# Neural-network predictions for known or invented materials

[ML-r2SCAN+rVV10] BaCuPSe11S5 in I-4: average electron effective mass = 1.7 mₑ
[ML-DFT (r2SCAN)] Lu2ZnO4 in C2/m: average electron effective mass = 0.5 mₑ
[ML-DFT (r2SCAN)] C7H16B9N in Cc: average electron effective mass = 9 mₑ
[ML-DFT (r2SCAN)] BaGeO2(SO4) in P21: average electron effective mass = 0.6 mₑ
[ML-r2SCAN+rVV10] BeCoSbS2 in Pca21: average electron effective mass = 1.7 mₑ
[ML-r2SCAN+rVV10] Zn14H18N2Pt in P-1: average electron effective mass = 0.6 mₑ
[ML-r2SCAN+rVV10] NaLuS2 (sodium lutetium sulfide) in R-3m: average electron effective mass = 0.5 mₑ
[ML-r2SCAN+rVV10] Al8H18N2O4 in P-1: average electron effective mass = 0.9 mₑ